Estimated by a model fitted to DFT

hexagonal YB2(11-20)/tetragonal NbAs(103) stack / ML-r2SCAN+rVV10 / work of separation: 2.1 J/m²
trigonal SiO2(10-10)/orthorhombic Si2N2O(100) stack / ML-r2SCAN+rVV10 / work of separation: 5.6 J/m²
cubic LaRu2(100)/monoclinic ZrSe3(001) stack / ML-r2SCAN+rVV10 (remark: this method failed a lab check: work of separation) / work of separation: 1.8 J/m²
C2/m Nb2Se(001) on Fm-3m K2SnCl6(100) / ML-r2SCAN+rVV10 (remark: this method failed a lab check: work of separation) / work of separation: 0.4 J/m²